Estimated by a model fitted to DFT

Ir (111) (Fm$\bar{3}$m)/CuInSe$_2$ (110) (I$\bar{4}$2d) by ML-estimated r2SCAN+rVV10 (remark: this method failed a lab check: work of separation) → work per unit area to separate the interface into two free surfaces 1.9 J m⁻²